Calculated results with some random noise added

formula & case & functional & migration energy (within the (1 0 0) plane) [eV] \\
\hline
monoclinic HfO2 & mobile interstitial P in the +5 charge state & approximate HSE06 & 1.9 \\